1. Ti3CN (C2/m, No. 12), (001) facet: an ML model of the study of adsorption in HSE06 (starting from r²SCAN's structures) adsorption energy of H by HSE06 -1.54 eV
2. Ba2K2OTe2 (I4/mmm, No. 139), (112) facet: ML-r2SCAN ionization potential 3.29 eV
3. Ga8H15ClN4O3 (Pmmn): ML-r²SCAN+rVV10 predicted band gap 2.79 eV
4. SrTl(110)/hexagonal ZnS(10-10) [4H polytype] interface: ML-r²SCAN+rVV10 (remark: this method failed a lab check) work of separation 1.11 J/m²